Estimated by a model fitted to DFT

According to ML-predicted r2SCAN+rVV10, a titanium disilicide (010) (Fddd)/cobalt digermanide (110) (Cmce) stack has an ideal work of separation (W_sep) of 3.18 J/m².

According to ML-predicted r2SCAN+rVV10, a LiPd(10-10) (P-6m2)/platinum(II) sulfide (110) (P42/mmc) stack (remark: this method failed a lab check: work of separation) has an ideal work of separation (W_sep) of 2.18 J/m².

At the ML-predicted r2SCAN+rVV10 level, a chromium tetraboride (001) (Pnnm)/cadmium cyanamide (01-12) (R-3m) stack (remark: this method failed a lab check: work of separation) shows an ideal work of separation (W_sep) of 1.77 J/m².

According to ML-predicted r2SCAN+rVV10, a titanium trialuminide (001) (I4/mmm)/ruthenium(10-11) (P63/mmc) stack has an ideal work of separation (W_sep) of 5.22 J/m².

According to ML-predicted r2SCAN+rVV10, a Ni2In3(10-10) (P-3m1)/yttrium orthoaluminate (110) (Pnma) stack (remark: this method failed a lab check: work of separation) has an ideal work of separation (W_sep) of 1.3 J/m².

At the ML-predicted r2SCAN+rVV10 level, P63/mmc K3Bi(0001) on P213 FeSi(100) shows an ideal work of separation (W_sep) of 0.86 J/m².

According to ML-predicted r2SCAN+rVV10, a tantalum(110) (Im-3m)/lead sesquioxide (100) (P21/c) stack (remark: this method failed a lab check: work of separation) has an ideal work of separation (W_sep) of 3.69 J/m².

According to ML-predicted r2SCAN+rVV10, a tantalum nitride (11-20) (P-62m)/zirconia(001) (P42/nmc) stack (remark: this method failed a lab check: work of separation) has an ideal work of separation (W_sep) of 0.64 J/m².

According to ML-predicted r2SCAN+rVV10, a Ni3Ge(100) (Pm-3m)/lead fluoride (111) (Fm-3m) stack (remark: this method failed a lab check: work of separation) has an ideal work of separation (W_sep) of 1.04 J/m².

At the ML-predicted r2SCAN+rVV10 level, a Ti3O(0001) (P-31c)/bismuth telluride (0001) (R-3m) stack (remark: this method failed a lab check: work of separation) shows an ideal work of separation (W_sep) of 2.25 J/m².

At the ML-predicted r2SCAN+rVV10 level, a molybdenum phosphide (10-10) (P-6m2)/AuZn(111) (Pm-3m) stack shows an ideal work of separation (W_sep) of 1.82 J/m².

According to ML-predicted r2SCAN+rVV10, an AuSn(10-10) (P63/mmc)/manganese dioxide (100) (P42/mnm) stack (remark: this method failed a lab check: work of separation) has an ideal work of separation (W_sep) of 1.2 J/m².

At the ML-predicted r2SCAN+rVV10 level, a SrMg(100) (Pm-3m)/yttrium diboride (11-20) (P6/mmm) stack shows an ideal work of separation (W_sep) of 2.1 J/m².

At the ML-predicted r2SCAN+rVV10 level, a NbIr3(100) (Pm-3m)/nickel disilicide (110) (Fm-3m) stack shows an ideal work of separation (W_sep) of 4.55 J/m².

According to ML-predicted r2SCAN+rVV10, a titanium trialuminide (001) (I4/mmm)/ruthenium diphosphide (101) (Pnnm) stack (remark: this method failed a lab check: work of separation) has an ideal work of separation (W_sep) of 3.75 J/m².

According to ML-predicted r2SCAN+rVV10, P42/n Nb3Si(100) on Fm-3m KCl(100) (remark: this method failed a lab check: work of separation) has an ideal work of separation (W_sep) of 0.66 J/m².

According to ML-predicted r2SCAN+rVV10, a LaRu2(111) (Fd-3m)/Zr3O(0001) (R-3c) stack has an ideal work of separation (W_sep) of 2.83 J/m².

According to ML-predicted r2SCAN+rVV10, a lead fluoride (110) (Fm-3m)/magnesium orthogermanate (110) (Fd-3m) stack has an ideal work of separation (W_sep) of 1.26 J/m².

At the ML-predicted r2SCAN+rVV10 level, Ca(111) on Sc-ended ScB2(11−21) (aluminium diboride structure) (remark: this method has passed no lab check, and failed one on pairs that react) shows a separation work of 1.36 J/m².

At the ML-predicted r2SCAN+rVV10 level, a beryllium(0001) (P63/mmc)/beryllium telluride (111)A (F-43m) stack (remark: this method failed a lab check: work of separation) shows an ideal work of separation (W_sep) of 0.87 J/m².

According to ML-predicted r2SCAN+rVV10, a palladium monotelluride (10-10) (P63/mmc)/rhodium(111) (Fm-3m) stack has an ideal work of separation (W_sep) of 2.34 J/m².

According to ML-predicted r2SCAN+rVV10, a gold(110) (Fm-3m)/sodium chloride (100) (Fm-3m) stack (remark: this method failed a lab check: work of separation) has an ideal work of separation (W_sep) of 0.46 J/m².

According to ML-predicted r2SCAN+rVV10, a titanium(III) oxide (01-12) (R-3c)/NbRh3(110) (Pm-3m) stack has an ideal work of separation (W_sep) of 2.66 J/m².

At the ML-predicted r2SCAN+rVV10 level, a dicobalt boride (101) (I4/mcm)/platinum(110) (Fm-3m) stack shows an ideal work of separation (W_sep) of 4.99 J/m².